ML estimates for real and hypothetical materials

## monoclinic silicon arsenide (SiAs) (C2/m), O-for-As substitution (O_As), optimal growth conditions for forming the defect
ML-r²SCAN+rVV10 with HSE06 band edges results
remark: further charges may be stable
E_form (EF at midgap): 2.59 eV

## half-Heusler LiInSi, vacancy on the Si sublattice (V_Si), optimal growth conditions for forming the defect
ML-r²SCAN with HSE06 band edges results
remark: further charges may be stable
E_form (EF at midgap): 1.64 eV